{"compound": "K0.5Na0.5Ta0.75Nb0.25O3/LaAl0.75Sc0.25O3 (substrate: CaZrO3(001))", "method": "an ML model of a dielectric-dependent hybrid+SOC", "remark": "this method failed a lab check", "VBO (first layer − the second layer) [eV]": 0.01}
{"compound": "Ga4AlAs3P2", "space_group": "Fddd", "system": "arsenic antisite on the phosphorus site, Δμ at the growth limit of lowest defect ΔHf", "method": "ML-r²SCAN+rVV10 with HSE06 band edges", "remark": "further charges may be stable", "energy of defect formation with the Fermi level at the gap centre [eV]": -0.07}
{"compound": "Nb12In3Sn10Au4 intermetallic", "space_group": "P4/mbm", "method": "ML-r2SCAN", "free-carrier plasma frequency [eV]": 2.04}
{"compound": "amorphous La74Ta15P7S4 oxide", "method": "ML-r²SCAN+rVV10", "remark": "a learned potential made the glass", "mass density [g/cm3]": 6.31}
{"compound": "GaAsP (6.25% P)/Al0.3125Ga0.6875As0.1875P0.8125 (substrate: Al0.1875Ga0.8125As(001))", "method": "ML-HSE06+SOC", "remark": "this method failed a lab check", "CBO (second layer − the first layer) [eV]": 0.01}
{"compound": "1L hafnium disulfide/ruthenium aluminide (110)", "method": "ML-r²SCAN+rVV10 with HSE06 band edges", "remark": "this method failed a lab check", "n-type SBH [eV]": 0.46}
{"compound": "Al4Si2TeS", "space_group": "P63/mmc", "method": "ML-HSE06", "estimated energy gap [eV]": 0.74}
{"compound": "C13K9ClI2Au4", "space_group": "P-1", "method": "ML-HSE06", "estimated energy gap [eV]": 2.56}